Estimates, from a fitted model

For each compound: ML-estimated elastic modulus [GPa]; ML-estimated highest Raman-active frequency [cm^-1]; ML-estimated formation enthalpy [eV/atom]; ML-estimated room-temperature thermal conductivity [W/(m K)]
LiTmSb is 90 320 -0.9 11
Ta0.54Fe0.2775Ru0.0925Al0.09 is 260 348 -0.23 12
Ce0.2Y0.8Zn is 80 171 -0.41 13
V0.79Mn0.21 is 150 296 -0.11 31
Al0.32Si0.48Co6.32W0.88 is 250 345 -0.12 11
Ti3Si0.55Ge0.45C2 is 320 682 -0.9 32
SrAlBr5.8Cl0.2 is 18 366 -1.7 0.51
BaSBiO is 57 527 -1.8 1.2
Zr3N2 (P4/mbm) is 270 533 -1.6 20
V6Sn5 is 160 312 -0.16 4.1
Sc0.31Yb1.69Si2O7 is 190 1043 -3.5 4.0
Zr3Ti2As3C2 is 230 536 -1.1 11
AlB1.98N0.02 (P6/mmm) is 280 983 -0.13 160
Nb6Fe3Ir2 is 260 312 -0.25 6.9
Mg0.96Fe0.04Ge0.6 is 80 295 -0.29 2.0
GdSiPt is 150 326 -1.2 10